Surrogate-model predictions

| Compound | Functional | Remark | Work of separation [J/m^2] |
|---|---|---|---|
| silver(110) on KGa₃(112) | ML-predicted r2SCAN+rVV10 | this method failed a lab check: work of separation | 1.54 |
| actinium(100) on chromium aluminum carbide (0001) | ML-predicted r2SCAN+rVV10 | - | 2.7 |
| BaAg₂(011) on Ti₃AlC(111) | ML-predicted r2SCAN+rVV10 | - | 1.9 |
| magnesium hydride (100) on gold(I) bromide (001) | ML-predicted r2SCAN+rVV10 | - | 0.13 |
| Pa-3 PdSb2(110) on P63/m Nb3Te4(10-10) | ML-predicted r2SCAN+rVV10 | - | 1.22 |
| Fm-3m Pd(111) on I41/amd Sn(100) | ML-predicted r2SCAN+rVV10 | - | 3.29 |
| nickel(111) in contact with Ta-terminated ditantalum nitride (0001) (ε-Fe2N structure) | ML-predicted r2SCAN+rVV10 | this method has passed no lab check, and failed one on pairs that react | 5.64 |
| NdPt₂(110) on silver bromide (100) | ML-predicted r2SCAN+rVV10 | this method failed a lab check: work of separation | 1.52 |
| R-3c InF3(0001) on P42/mnm MnF2(101) | ML-predicted r2SCAN+rVV10 | - | 0.57 |
| Fm-3m ScSe(100) on I-42d AgGaSe2(101) | ML-predicted r2SCAN+rVV10 | this method failed a lab check: work of separation | 0.85 |
| hexagonal carbon(0001) on copper(100) | ML-predicted r2SCAN+rVV10 | - | 0.49 |
| beryllium(0001) in contact with lithium aluminate (100) (γ-LiAlO2 structure) | ML-predicted r2SCAN+rVV10 | this method failed a lab check: a work of adhesion's change between two substrates | 0.45 |
| tantalum(110) on cuprous oxide (110) | ML-predicted r2SCAN+rVV10 | this method failed a lab check: work of separation | 3.27 |
| Cu₆Sn₅(100) on titanium nickel tin (110) | ML-predicted r2SCAN+rVV10 | this method failed a lab check: work of separation | 2.54 |
| Fm-3m Au(110) on Fm-3m Li2S(110) | ML-predicted r2SCAN+rVV10 | this method failed a lab check: work of separation | 1.06 |
| Fm-3m LaTe(100) on Pm-3n W(100) | ML-predicted r2SCAN+rVV10 | - | 2.12 |
| BaNbO₃(100) on Cu₃Al(001) | ML-predicted r2SCAN+rVV10 | - | 1.77 |
| Pa-3 PdAs2(110) on I4/mmm Pr2O2Te(103) | ML-predicted r2SCAN+rVV10 | this method failed a lab check: work of separation | 0.88 |
| TmIn₃(100) on hexagonal niobium nitride (101̄2) | ML-predicted r2SCAN+rVV10 | - | 3.05 |
| Pnma CoB(210) on Pm-3m ZrRh3(100) | ML-predicted r2SCAN+rVV10 | - | 4.88 |
| tantalum(110) on sodium yttrium sulfide (0001) | ML-predicted r2SCAN+rVV10 | this method failed a lab check: work of separation | 0.32 |
| trimolybdenum silicide (100) on trivanadium silicide (100) | ML-predicted r2SCAN+rVV10 | - | 5.26 |
| copper dialuminide (101) on titanium monoselenide (101̄0) | ML-predicted r2SCAN+rVV10 | - | 1.16 |
| ceria(111) on bismuth tetratitanate (201) | ML-predicted r2SCAN+rVV10 | - | 1.06 |
| NiMnSb(110) on platinum(110) | ML-predicted r2SCAN+rVV10 | - | 3.86 |
| R-3m Sr2NI(0001) on Pnma YCuS2(001) | ML-predicted r2SCAN+rVV10 | - | 0.96 |
| cubic strontium zirconate (110) on Sr₃BiN(110) | ML-predicted r2SCAN+rVV10 | - | 0.61 |
| dirhodium phosphide (100) on gold(100) | ML-predicted r2SCAN+rVV10 | - | 3.28 |
| Cmcm NbB(010) on P-3m1 SrMg2Sb2(0001) | ML-predicted r2SCAN+rVV10 | this method failed a lab check: work of separation | 2.03 |
| magnesium(101̄1) on gold(I) bromide (001) | ML-predicted r2SCAN+rVV10 | this method failed a lab check: work of separation | 0.78 |
| AuSn₄(001) on cadmium germanium arsenide (101) | ML-predicted r2SCAN+rVV10 | this method failed a lab check: work of separation | 0.66 |
| yttrium(0001) in contact with Mo-terminated strontium molybdate(IV) (001) (cubic perovskite structure) | ML-predicted r2SCAN+rVV10 | this method has passed no lab check, and failed one on pairs that react | 2.85 |